Surrogate-model predictions

The C-Ni pair (C_N–Niᵢ) in hexagonal BN was studied in ML-predicted hybrid DFT (HSE06) (remark: shallow levels aren't counted), where its (0/+1) level relative to the valence band maximum equals 1.98 eV.

The Sn-W pair (Sn_Ga–W_Ga) in β-Ga₂O₃ (#12) was studied in surrogate hybrid DFT (HSE06) (remark: shallow levels aren't counted), where its (+2/+3) level relative to the valence band maximum equals 2.05 eV.

The vacancy-Na pair (V_Hf–Naᵢ) in HfO₂ (#29) was studied in ML-estimated hybrid DFT (HSE06) (remark: shallow levels aren't counted), where its (0/+1) level relative to the valence band maximum equals 1.42 eV.

Cd on In's site next to interstitial In in CuAu-I ordered InGaAs2 (P-4m2) (an ordered alloy) was studied in surrogate hybrid DFT (HSE06) (remark: shallow levels aren't counted), where its (0/+2) level relative to the valence band maximum equals 0.57 eV.

Within surrogate hybrid DFT (HSE06), F on As's site next to Sn on Ga's site in zinc-blende GaAs (F-43m) (remark: shallow levels aren't counted) is found to have a (−1/+1) level relative to the valence band maximum of 0.95 eV.

Cd on Al's site next to Si on O's site in θ-Al2O3 (C2/m) was studied in ML-estimated hybrid DFT (HSE06) (remark: shallow levels aren't counted), where its (−2/−1) level relative to the valence band maximum equals 4.7 eV.

Mn on Zr's site next to P on Si's site in ZrSiO4 (I41/amd) was studied in surrogate hybrid DFT (HSE06) (remark: shallow levels aren't counted), where its (−3/−1) level relative to the valence band maximum equals 6.11 eV.

Si on In's site next to interstitial vanadium (V, which isn't a vacancy) in bixbyite In2O3 (Ia-3) was studied in surrogate hybrid DFT (HSE06) (remark: shallow levels aren't counted), where its (+3/+4) level relative to the valence band maximum equals 1.74 eV.